According to ML-r²SCAN, ScNi2Ga in contact with β-Ga2O3 (001) has an interface energy E_int of -0.81 J m-2. According to ML-r2SCAN+rVV10, 1T-TaSe2/1L HfSe2 has a work of separation without relaxation of 0.26 J m-2. At the ML-r²SCAN level, HfZrSnC [P63mc] shows an electron-phonon resistivity at 300 K of 16.4 uOhm cm. According to ML-HSE, a Li8Bi2PdO10(001) slab [C2/m] (from the bulk band edges) has an ionisation energy of 6.25 eV. According to ML-r²SCAN, the (201) surface of LaY3Po6 [P21/m] (from the bulk band edges) has an ionisation energy of 4.93 eV. At the ML-r2SCAN+rVV10 level, Be2InAsTe2 [Cmc21] shows a ΔH_f of -0.40 eV per atom. At the ML-r2SCAN+rVV10 level, BiBr3 [C2/m] (at T = 300 K) shows a monoisotopic lattice thermal conductivity of 0.54 W/m·K. According to ML-r2SCAN+rVV10, P63/mmc Ta4AlC3(0001) on R-3m CuGaO2(01-12) (remark: this method failed a lab check) has an interfacial work of separation of 2.74 J m-2. At the ML-r²SCAN level, V2B3 on GaAs(001) shows an interface energy E_int of 2.02 J m-2. At the ML-r²SCAN level, a Ni2MoO6(11-20) slab [P-3] shows a surface energy γ of 0.75 J m-2. At the ML-r2SCAN+rVV10 level, Tl2MoSe4 [Pma2] (at T = 300 K) shows a monoisotopic lattice thermal conductivity of 0.308 W/m·K. At the ML-r2SCAN with HSE06 band edges level, NiP3 in contact with GaAs (001) (remark: this method failed a lab check) shows an E_c − E_F at the interface of 0.65 eV. At the ML-r2SCAN with hybrid band edges level, the amorphous Ga0.6Al0.4O1.5/4H-SiC interface (remark: a learned potential made the glass; this method failed a lab check) shows a conduction band offset (Ga0.6Al0.4O1.5 minus 4H-SiC) of -0.46 eV. At the ML-r2SCAN+rVV10 level, the (21-30) surface of Na3Se2S [P-62m] shows a surface energy γ of 0.44 J m-2. At the ML-r2SCAN0 level, Ag3YF6 [P21/c] (remark: without LO-TO splitting) shows a top zone-centre optical mode of 481 cm⁻¹. At the ML-HSE06+D3 level, UOH4 [Cmc21] shows an estimated energy gap of 1.97 eV.